Estimated by a model fitted to DFT

Task: estimate the ML-predicted r2SCAN+rVV10 result for Ag(111)/rutile-structured SiO2(110) (remark: this method failed a lab check: a work of adhesion's change between two substrates).
Answer: work of separation W_sep 0.7 J m⁻²

Task: estimate the ML-predicted r2SCAN+rVV10 result for Ir(111)/TaN-terminated Ta2N(10−11) (remark: this method has passed no lab check, and failed one on pairs that react).
Answer: work of separation W_sep 3.9 J m⁻²

Task: estimate the ML-predicted r2SCAN+rVV10 result for Sr3GeO(100) (Pnma) covered by CuI(110) (F-43m).
Answer: work of separation W_sep 0.6 J m⁻²

Task: estimate the ML-predicted r2SCAN+rVV10 result for Fm-3m InTe(100) on F-43m SiC(100) (remark: this method failed a lab check: work of separation).
Answer: work of separation W_sep 2.7 J m⁻²

Task: estimate the ML-predicted r2SCAN+rVV10 result for W(110)/BiOCl(001) (remark: this method failed a lab check: a work of adhesion's change between two substrates).
Answer: work of separation W_sep 0.6 J m⁻²

Q: What does ML-predicted r2SCAN+rVV10 give for P63/mmc Mg(10-11) on R-3m Ti8C5(01-12)?
A: The work of separation W_sep is 2.3 J m⁻².

Q: What does ML-predicted r2SCAN+rVV10 give for CaMg2Sb2(10-11) (P-3m1) covered by SnO2(101) (P4_2/mnm)?
A: The work of separation W_sep is 1.4 J m⁻².

Q: What does ML-predicted r2SCAN+rVV10 give for Pt(111)/MoO2(010) (remark: this method has passed no lab check, and failed one on pairs that react)?
A: The work of separation W_sep is 0.9 J m⁻².

Task: estimate the ML-predicted r2SCAN+rVV10 result for V3B4(110) (Immm) covered by In(110) (I4/mmm).
Answer: work of separation W_sep 2.2 J m⁻²

Task: estimate the ML-predicted r2SCAN+rVV10 result for Sb2Te(0001) (P-3m1) covered by TiC(100) (Fm-3m).
Answer: work of separation W_sep 0.7 J m⁻²

Task: estimate the ML-predicted r2SCAN+rVV10 result for Bi2GeO5(100) (Cmc2_1) covered by W2B(001) (I4/mcm) (remark: this method failed a lab check: work of separation).
Answer: work of separation W_sep 3.7 J m⁻²

Task: estimate the ML-predicted r2SCAN+rVV10 result for CuBSe2(110) (I-42d) covered by VB2(10-12) (P6/mmm) (remark: this method failed a lab check: work of separation).
Answer: work of separation W_sep 2 J m⁻²